To the reader: each result here is what a machine-learned model estimates the named functional would give, not a calculation or measurement. Some random noise has been added.

The binding energy (separated minus paired, all defects neutral) that ML-estimated HSE06 assigns to a pair of adjacent defects in MoS2 (P63/mmc) comprising O occupying one S site and Si on the S sublattice is -0.2 eV.
Here the work of separation (relaxed, with the impurity staying on whichever surface gives the lower energy) for Au(001) bonded to bixbyite-type In2O3(110) with C at 1.11 monolayer coverage in between (remark: this method failed a lab check: a work of adhesion's change between two substrates) is given by ML-estimated r2SCAN+rVV10 as 0.9 J/m2.
The value we adopt for the ML-estimated r2SCAN impurity-modified work of separation of the Ag(001)/polar orthorhombic hafnia-type HfO2(210) stack with O at a dose of 3.5e14 cm^-2 between the layers (remark: not checked against measurements) is 1.28 J/m2.
Next is Gd3Si5 on Si(110) with an extra Al atom between lattice sites at the interface (remark: an idealized interface), where ML-estimated r2SCAN puts the minimum segregation energy (interface minus semiconductor interior, at the most favourable site) at -2.97 eV.
Evaluating the incremental interstitial binding energy for the complex formed when a single Nb interstitial joins the Al2V complex in silicon (remark: all defects neutral) with ML-estimated HSE06 gives 2.10 eV.
Using ML-estimated HSE06, we find that the interstitial trapping energy (energy before capture minus energy after, neutral charge states throughout) for the defect in Si (Fd-3m) made by adding a single Pd interstitial to the vacancy-centred Bi2V cluster is 2.2 eV.
If you need the energy of segregation (dopant at the optimal interface site minus dopant in the semiconductor) for a single S interstitial at the interface that Ge(001) forms with Ga (remark: an idealized interface), ML-estimated r2SCAN gives -2.7 eV.
Our ML-estimated r2SCAN+rVV10 estimate of the impurity-modified work of separation for the Al3Sc(111)/C49-type TiSi2(001) junction incorporating Cl impurities at 1.3e15 cm⁻² (remark: this method has passed no lab check, and failed one on pairs that react) is 0.51 J/m2.
We consider the Au_Ge substitutional defect and substitutional B on the Ge site side by side in germanium, for which the ML-estimated HSE06 pair binding energy (energy of the isolated neutral defects minus that of the neutral pair) is about -0.05 eV.
Our ML-estimated HSE06 estimate of the neutral binding energy (referenced to the two isolated neutral defects, positive if pairing is favoured) for the 1NN complex of substitutional C on the N site with Mg substituting for B in bulk hexagonal BN is about 0.4 eV.
The predicted pairing energy (isolated neutral defects minus neutral pair, positive if bound) for wurtzite BeO with the Fe-on-Be substitution sitting right next to substitutional Cl on the O site, using ML-estimated HSE06, is 2.02 eV.
System: NiAl(110) deposited over S at a coverage of 0.56 ML on N-ended Ta2N(-12-11) (ε-Fe2N structure) (remark: this method has passed no lab check, and failed one on pairs that react); functional: ML-estimated r2SCAN+rVV10; relaxed separation work (lower of the values for leaving the impurity on the film or on the substrate): 1.7 J/m2.
